Surrogate-model predictions for known or invented materials (not calculations).

We ran ML-r2SCAN with HSE06 band edges on Ho at the Sn position in monoclinic SrSn(PO₄)₂ (C2/c, monoclinic) (at the allowed chemical potentials that minimize its formation energy) (remark: further charges may be stable) and found that its formation energy for EF in the middle of the band gap is 0.75 eV. We ran ML-r²SCAN on a Th₃Hg₂C(201) slab (Cmmm) and found that its r²SCAN ΔE_ads(C) is 1.49 eV. We ran ML-r²SCAN on a Cu₂Rh₃P₃(001) slab (Immm) and found that its surface energy γ is 0.92 J m-2. When In₂Co₉Pd₃Se₈S₂ (R3̄m) is calculated with ML-r²SCAN (remark: without LO-TO splitting), the highest optical phonon frequency at Γ is 375 cm-1. When amorphous Ge43Sb17Te28Se12 is calculated with ML-r2SCAN+rVV10 (remark: a learned potential made the glass), the elastic modulus (E) is 32.4 GPa. We ran ML-r²SCAN on a KNa₃GeO₄(110) slab (P1̄) and found that its surface energy γ is 0.54 J m-2. We ran ML-r²SCAN on Er3Rh3Ga8 (Immm) and found that its unscreened plasma frequency is 3.10 eV. When a neutral Ca vacancy in Ca2Mg3AgAs4 (P-3m1) (Ca-rich) is calculated with ML-r²SCAN, the formation energy E_f is 5.16 eV. We ran ML-r2SCAN with HSE06 band edges on the Nd_Ca defect in Ca₂ZnS₃ (Cc) (in the growth regime where the defect forms most readily) (remark: further charges may be stable) and found that its formation energy for EF in the middle of the band gap is -0.01 eV. We ran ML-r2SCAN+D4 on CdZrTe₂I₂ (P3̄m1) and found that its E_f is -0.87 eV atom⁻¹. When an Ag₂Cr₂VS₆(101̄) slab (C2/c) is calculated with ML-r2SCAN+rVV10, the surface energy γ is 0.61 J m-2. When copper hopping between interstitial positions in ordered CuSe₀.₂₅S₀.₇₅ (P4̄3m) (ion charge: 2, path: the easiest) is calculated with ML-r2SCAN on a learned potential's paths, the activation barrier for hopping is 0.22 eV. We ran ML-RPBE on an Ir₄Rh(001) slab (I4/mmm) and found that its RPBE-calculated adsorption energy E_ads for CO is -1.72 eV. We ran ML-r²SCAN on CuAl₂TeO₂ (I4̄m2) (remark: without LO-TO splitting) and found that its highest optical phonon frequency at Γ is 712 cm-1. When Hf₅NbS₈ (Pm) is calculated with ML-r²SCAN, the predicted energy band gap is 0.00 eV. We ran ML-r2SCAN+rVV10 on a Pnma SrY₂O₄(100)/I4̄2d CuGaS₂(101) stack (remark: this method failed a lab check) and found that its work of separation is 0.87 J m-2.